Estimates, from a fitted model

For each compound: ML-estimated index of refraction; ML-estimated Debye temperature θ_D [kelvins]; ML-estimated volume per atom [Å³ per atom]
K<sub>4</sub>MnRbCl<sub>3</sub>O<sub>2</sub>: 1.60 236 25.1
MnH4Br2.99NCl0.01: 1.79 199 17.31
GdH<sub>3</sub>(CO<sub>2</sub>)<sub>3</sub> [R3m]: 1.69 367 10.18
WKCl<sub>7</sub>: 1.98 153 27.1
Mg<sub>2</sub>CsF<sub>5</sub>: 1.41 367 15.31
titanium(IV) nitride [I-43d]: 3.71 765 9.27
CaSi<sub>2</sub>B<sub>2</sub>Se<sub>8</sub>: 2.48 234 23.4
Cd<sub>1.007</sub>Te<sub>0.945</sub>As<sub>0.0441</sub>P<sub>0.0049</sub>: 2.84 161 33.1